Surrogate-model predictions for materials that may not exist

Compound	Symmetry	System	Method	Activation energy for migration [eV]
TiSc$_2$N	Immm	N diffusion via vacancies, path: the easiest	ML-r²SCAN on a learned potential's paths	2.56
S$_4$N$_4$	I$\bar{4}$2m	N diffusion via vacancies, ion charge: 2, path: the easiest	ML-HSE06 on a learned potential's paths	0.77
Bi$_2$OS$_2$	P4/nmm	O diffusion via vacancies, ion charge: -2, path: the easiest	ML-HSE06 on a learned potential's paths	0.43
BaSn2O5	C2/m	Ba migration by the vacancy mechanism, charge: 2, path: the easiest	ML-HSE06 on a learned potential's paths	2.64
ZnBe$_3$Se$_6$S$_2$	C2/c	diffusion of interstitial Be, ion charge: 2, path: the easiest	ML-HSE06 on a learned potential's paths	0.58
SnRh$_3$B	I4/mcm	B diffusion via vacancies, path: the easiest	ML-r²SCAN on a learned potential's paths	2.28
ScCuBaTe$_2$Se	Cmcm	diffusion of interstitial Cu, ion charge: 1, path: the easiest	ML-HSE06 on a learned potential's paths	0.47
Zn$_2$Y$_2$S$_5$	C2/c	diffusion of interstitial Zn, ion charge: 3, path: the easiest	ML-HSE06 on a learned potential's paths	0.80